# Predictions of a model fitted to DFT (not simulated directly)

When tetragonal VNi$_{2}$Cu [#123] is calculated with ML-r²SCAN, the G is 82 GPa.

When triclinic HfRu$_{2}$Ir$_{2}$Ga$_{2}$Al [#2] is calculated with ML-r²SCAN+rVV10, the G is 117 GPa.